Estimates for ideal, clean interfaces

rhombohedral Y2C(10-14) covered by tetragonal CuMnAs(100) / ML-estimated r2SCAN+rVV10 / work of separation: 2.1 J/m2
SnSe(111) [Cmcm] covered by rocksaline MgMoN2(10-12) / ML-estimated r2SCAN+rVV10 / work of separation: 1.1 J/m2